Compound	Space group	System	Method	Remark	Result
chalcopyrite-type CuPN$_2$(110) grown on orthorhombic In$_4$Se$_3$(010)	-	-	ML-r2SCAN+rVV10 with HSE06 band edges	-	valence offset (film less substrate) -0.92 eV
In$_x$Ga$_{1-x}$As (x = 0.375)/GaAs$_{1-x}$Sb$_x$ (x = 0.6875) interface, coherently strained to (110)-oriented GaSb	-	-	ML-HSE06 with spin–orbit coupling	this method failed a lab check	hole barrier from the first layer into the second -0.32 eV
L12 ScRh$_3$(100)/monoclinic YNbO$_4$(010), lattice match 2	-	-	ML-r2SCAN+rVV10 with HSE06 band edges	this method failed a lab check	electron barrier 0.80 eV
W(110) on BeO(10−10) (wurtzite structure)	-	-	ML-r2SCAN+rVV10 with HSE06 band edges	-	electron barrier 5.20 eV
amorphous AlGeSrO$_x$ (Al:Ge:Sr = 61:27:12)	-	-	ML-r²SCAN	a learned potential made the glass	estimated gap with tail states 3.85 eV
Li$_{16}$YNi$_7$Ir$_8$O$_{48}$	P$\bar{4}$m2, #115	-	ML-r2SCAN+U	-	bulk modulus 120 GPa
Al$_5$Sb$_4$P	P2$_1$, #4	-	ML-r2SCAN+rVV10	-	energy of formation -0.33 eV per atom
ScTi4NbRh14	P3	-	ML-r²SCAN	-	shear modulus 105 GPa
Tl$_3$UNp$_3$S$_8$	R$\bar{3}$m, #166	-	ML-r2SCAN+rVV10	-	mean electron mass 3.5 electron masses
ZnGa$_6$Cu$_3$Ag$_2$	Cmmm, #65	-	ML-r2SCAN, quasi-harmonic to first order	-	mean linear thermal expansion at 300 K by r2SCAN 20.5 10⁻⁶/K
amorphous aluminum lanthanum boron oxide (Al$_{0.84}$La$_{0.08}$B$_{0.08}$O$_{1.5}$)	-	-	ML-r2SCAN with HSE06's shift	a learned potential made the glass; this method failed a lab check	estimated Tauc gap 6.37 eV
WB contact to GaP(100)	-	-	ML-r²SCAN	-	interface energy 1.88 J/m²
LaZnGe	P6$_3$mc, #186	-	ML-r²SCAN	-	shear modulus 52 GPa
interface between Li(110) and WSi$_2$(101)	-	-	ML-r2SCAN+rVV10	this method failed a lab check	work of separation 2.39 J/m²
LiY$_7$AgRu$_2$Br$_{18}$	P$\bar{3}$1c, #163	-	ML-HSE	-	estimated band gap 0.53 eV
Ti$_4$InN$_2$	Cmcm, #63	-	ML-r²SCAN	-	energy of formation -1.23 eV per atom
ErRhO$_3$	Pnma, #62	-	ML-r²SCAN	without LO-TO splitting	top optical phonon 630 cm⁻¹
amorphous SiO$_2$/HfO$_2$ with a mixed-oxide dipole layer (75% Ce, 25% In)	-	-	ML-r²SCAN	a learned potential made the glass; this method failed a lab check; the HfO2 is largely crystalline	threshold shift -0.422 V
YZr$_3$P$_4$(10$\bar{1}$0) surface	P6$_3$mc, #186	-	ML-r²SCAN	-	work function 3.88 eV
Ba$_2$SrLaGaGePd$_2$	Pm, #6	-	ML-r2SCAN+rVV10	-	bulk modulus 34.5 GPa
Lu5Si3 on Si(110)	-	-	ML-r2SCAN with HSE06 band edges	this method failed a lab check	electron barrier 0.34 eV
Mg$_2$MoCo$_5$B$_2$(211) surface	P4/mbm, #127	-	ML-r²SCAN	-	surface energy 2.39 J/m²
FeMo(BO$_3$)$_2$	R$\bar{3}$, #148	-	ML-r2SCAN+U	-	bulk modulus 191 GPa
amorphous Ti$_{0.7}$Al$_{0.3}$O$_{1.85}$/Ge	-	-	ML-r2SCAN with hybrid band edges	a learned potential made the glass; this method failed a lab check	electron barrier 1.35 eV
Ba4OsN4	P-1	(102) surface	ML-r²SCAN	-	work function 2.00 eV
LaCu3	Pnma	-	ML-r²SCAN	-	resistivity at 300 K 73 μΩ cm
Rh$_2$IrCu	Fm$\bar{3}$m, #225	-	ML-r²SCAN	-	bulk modulus 269 GPa
amorphous Ge–Sb–Te–Se (4 at.% Ge, 6 at.% Sb, 65 at.% Te and 25 at.% Se)	-	-	an ML model of a learned potential	-	density 5.44 g/cm³
Hf$_2$SiIn(110) surface	P4/mmm, #123	-	ML-r²SCAN	-	work function 4.04 eV
NiPdSc	P4/nmm, #129	-	ML-r²SCAN	-	energy of formation -0.63 eV per atom
MgCaY4S8	R3m	-	ML-r2SCAN+rVV10	-	hole mass 2.20 m_e
hexagonal Ta$_5$N$_6$(10$\bar{1}$0)/orthorhombic AlGaN$_2$(010) [wurtzite (10-10)]	-	-	ML-r2SCAN+rVV10 with HSE06 band edges	this method failed a lab check	electron barrier 1.75 eV